1. orthorhombic Rb10ZnCu3P5 (space group #44): ML-r2SCAN and r2SCAN+rVV10 total (electronic + ionic) dielectric constant 10
2. monoclinic ZnNiCr4O8 (space group #8): ML-r2SCAN+U and HSE06 total (electronic + ionic) dielectric constant 10